Output of a DFT surrogate for known or invented materials (not first-principles results)

HfO2 (Pbca), Bi on Hf's site, in the growth that favours it most by ML-r2SCAN with HSE06 band edges (remark: further charges may be stable) → formation energy with Fermi level in mid gap 1.0 eV
amorphous Si96Sr4 oxynitride with 13% N by ML-r2SCAN (remark: a learned potential made the glass) → formation energy -2.6 eV/atom
Mn$_{5}$Sb$_{5}$Se$_{10}$I$_{2}$Cl$_{3}$ (P1) by ML-r2SCAN+rVV10 → bulk modulus 28 GPa
LiFeIrS$_{4}$ (Imma) by ML-HSE06 → predicted band gap 0.6 eV
Co (0001) bonded to MoB$_{2}$ (01−12) (rhombohedral MoB$_{2}$ structure) by ML-r2SCAN+rVV10 (remark: this method failed a lab check) → work of separation 3.8 J/m²
Sr2InAlO5 (P1) by ML-r2SCAN → mean linear thermal expansion at 300 K 10 ppm/K
C2/m Ga2O3(100) on Pm-3m SrTiO3(110) by ML-r2SCAN+rVV10 with HSE06 band edges → valence offset (film less substrate) -0.1 eV
AgBS$_{2}$ (P2$_{1}$) by ML-r2SCAN → hole mass 1.4 m_e